Surrogate-model predictions

## InGaZnO$_{4}$ (P2/m), vacancy-phosphorus pair (V$_\text{Zn}$–P$_\text{Zn}$), compositionally ordered alloy
ML-predicted HSE06 results
remark: shallow levels aren't counted
transition level above valence band (+3/+2): 0.15 eV

## monoclinic ZrO$_{2}$, carbon-copper pair (C$_\text{i}$–Cu$_\text{Zr}$)
ML-predicted HSE06 results
remark: shallow levels aren't counted
transition level above valence band (+2/+1): 1.81 eV